Estimates for ideal, clean interfaces

[ML-predicted r2SCAN+rVV10] hafnium (0001) [P6_3/mmc]/Ru2Si (010) [Pnma] stack: work per unit area to separate the interface into two free surfaces = 5.15 J m⁻²
[ML-predicted r2SCAN+rVV10] silicon ditelluride (01-11) [P-3m1]/NdGa2 (10-12) [P6/mmm] stack: work per unit area to separate the interface into two free surfaces = 1.7 J m⁻²
[ML-predicted r2SCAN+rVV10] Fm-3m Ag(111) on Pbca PdSe2(001) (remark: this method failed a lab check: work of separation): work per unit area to separate the interface into two free surfaces = 0.94 J m⁻²
[ML-predicted r2SCAN+rVV10] trinickel phosphide (100) [I-4]/SrTl (100) [Pm-3m] stack: work per unit area to separate the interface into two free surfaces = 2.28 J m⁻²
[ML-predicted r2SCAN+rVV10] titanium disilicide (021) [Cmcm]/SrAgP (0001) [P6_3/mmc] stack (remark: this method failed a lab check: work of separation): work per unit area to separate the interface into two free surfaces = 1.69 J m⁻²
[ML-predicted r2SCAN+rVV10] I4/mmm In(001) on C2/m TiO(20-1): work per unit area to separate the interface into two free surfaces = 1.52 J m⁻²
[ML-predicted r2SCAN+rVV10] lithium (110) [Im-3m]/tin telluride (100) [Fm-3m] stack (remark: this method failed a lab check: work of separation): work per unit area to separate the interface into two free surfaces = 1.26 J m⁻²
[ML-predicted r2SCAN+rVV10] Pm-3n Cr3Si(100) on I4/mmm Pa(101): work per unit area to separate the interface into two free surfaces = 4.41 J m⁻²
[ML-predicted r2SCAN+rVV10] ScPd3 (111) [Pm-3m]/YbPd (111) [Pm-3m] stack: work per unit area to separate the interface into two free surfaces = 2.79 J m⁻²
[ML-predicted r2SCAN+rVV10] nickel (100) [Fm-3m]/pentatantalum trisilicide (211) [I4/mcm] stack: work per unit area to separate the interface into two free surfaces = 4.84 J m⁻²
[ML-predicted r2SCAN+rVV10] P6/mmm YB2(10-11) on I4/mmm VNi3(001): work per unit area to separate the interface into two free surfaces = 3.79 J m⁻²
[ML-predicted r2SCAN+rVV10] antimony (0001) [R-3m]/lanthanum nitride (100) [Fm-3m] stack (remark: this method failed a lab check: work of separation): work per unit area to separate the interface into two free surfaces = 0.65 J m⁻²
[ML-predicted r2SCAN+rVV10] hafnium (0001)/B-terminated aluminium diboride-type hafnium diboride (0001) (remark: this method has passed no lab check, and failed one on pairs that react): reversible work per unit area to separate the interface into two free surfaces = 7.71 J m⁻²
[ML-predicted r2SCAN+rVV10] cesium auride (110) [Pm-3m]/strontium zirconate (001) [Pnma] stack: work per unit area to separate the interface into two free surfaces = 0.89 J m⁻²
[ML-predicted r2SCAN+rVV10] P4/mmm FePt(001) on Fm-3m LiF(100) (remark: this method failed a lab check: work of separation): work per unit area to separate the interface into two free surfaces = 1.03 J m⁻²
[ML-predicted r2SCAN+rVV10] I4/mmm MoSi2(110) on Fm-3m Na2Te(111) (remark: this method failed a lab check: work of separation): work per unit area to separate the interface into two free surfaces = 0.62 J m⁻²